compound & space group & case & method & remark & result \\
\hline
CaAlO(BO3) & Ccc2 & substitutional Mg on the Al site (Mg_{Al}) & ML-r2SCAN with HSE06 band edges & further charges may be stable & (0/1-) acceptor level above the valence band 2.2 eV \\
V3B4 (001) (Immm)/silica (01-11) (P3221) interface & - & - & ML-r2SCAN+rVV10 & this method failed a lab check & work of interfacial separation 2.4 J/m^2 \\
silver (110)/1L tungsten disulfide contact & - & - & ML-r2SCAN+rVV10 with HSE06 band edges & this method failed a lab check & electron Schottky barrier 0.4 eV \\
AgTaO3/SrSnO3 on SrHf0.25Ti0.75O3(001) & - & - & an ML model of a dielectric-dependent hybrid + SOC & this method failed a lab check & VBM of AgTaO3 relative to SrSnO3 1.2 eV \\
a-PTiZrOx (P:Ti:Zr = 64:29:7) & - & - & ML-r2SCAN+rVV10 & a learned potential made the glass & mass per unit volume 3.0 g/cm^3 \\
MgZr2F10 & C2/c & Mg/Zr site exchange, charge: 0 & ML-r2SCAN & - & ΔE for site exchange of a nearby atom pair 1.2 eV \\
FeCo & P4/mmm & (110) surface & ML-r2SCAN & - & work function 4.8 eV \\
Pd5B2/AlGaN2 (10-10) interface & - & - & ML-r2SCAN with HSE06 band edges & this method failed a lab check & electron Schottky barrier 1.8 eV \\
AcHfTaO6 & C2 & - & ML-r2SCAN & - & effective mass (holes) 3.1 m0 \\
LuRh2 (100) (Fd-3m)/MgCu2 (111) (Fd-3m) interface & - & - & ML-r2SCAN+rVV10 & this method failed a lab check & work of interfacial separation 3.6 J/m^2 \\
RbFe(CO3)2 & R3 & (3-1-21) surface, from the bulk band edges & ML-r2SCAN & - & valence band maximum below the vacuum level 6.4 eV \\
AgRu2 & I4/mmm & (110) surface & ML-r2SCAN & - & specific surface energy 1.8 J/m^2 \\
In0.125Al0.0625Ga0.8125As0.75Sb0.25/Ge on GaAs(001) & - & - & ML-HSE06 + SOC & this method failed a lab check & CBM of Ge relative to In0.125Al0.0625Ga0.8125As0.75Sb0.25 0.0 eV \\
amorphous silicon boron titanium barium oxide (B/(Si+B+Ti+Ba) = 0.05, Ti/(Si+B+Ti+Ba) = 0.05, Ba/(Si+B+Ti+Ba) = 0.05) & - & - & ML-r2SCAN with HSE06's shift & a learned potential made the glass; this method failed a lab check & estimated optical band gap Eg from the Tauc plot 5.0 eV \\
ScCu3Al2 & P63/mmc & - & ML-r2SCAN & - & intraband plasma frequency 4.7 eV \\
K3YTa2O8 & P-3m1 & K-on-O antisite (K_{O}) & ML-HSE06 & further charges may be stable & (0/1-) acceptor level above the valence band 5.3 eV \\
a-BaAlTaOx (Ba:Al:Ta = 48:39:13) & - & - & ML-r2SCAN & a learned potential made the glass & low-frequency dielectric constant 13 \\
Rb3GaO3 & C2/m & - & ML-r2SCANh & - & static relative permittivity 9 \\
fcc Cu & - & Ba as a dilute alloying solute & ML-r2SCAN & - & impurity solution energy relative to its pure element 4.3 eV \\
film of amorphous Ti0.7Sb0.3O1.56N0.39 on 1L tungsten disulfide & - & - & ML-r2SCAN with hybrid band edges & a learned potential made the glass; this method failed a lab check & conduction band offset (CBO, Ti0.7Sb0.3O1.56N0.39 minus WS2) 0.1 eV \\
NaNiPO4 & Cc & interstitial H & an ML model of the study of a defect (r2SCAN, against HSE06's band edges, with one trapped carrier's self-interaction removed) & further charges may be stable & ΔHf of the defect at EF = E_VBM + Eg/2 in its most favorable growth limit 1.3 eV \\
a-TaCaAlOx (Ta:Ca:Al = 52:34:14) & - & - & ML-r2SCAN+rVV10 & a learned potential made the glass & ΔEf -3.2 eV atom⁻¹ \\
SrGeF6 & P-1 & (100) surface & ML-r2SCAN+rVV10 & - & specific surface energy 0.5 J/m^2 \\
TaV3Se8 & R-3m & (02-21) surface & ML-r2SCAN+rVV10 & - & work function 5.5 eV \\